Estimated by a model fitted to DFT

## alpha-gallium nitride, Cl–Mn defect pair (Cl_i–Mn_Ga)
surrogate hybrid DFT (HSE06) results
E_b (Mn_Ga^{-} + Cl_i^{0} ⇌ (Mn_Ga-Cl_i)^{-}, positive if bound): 1.02 eV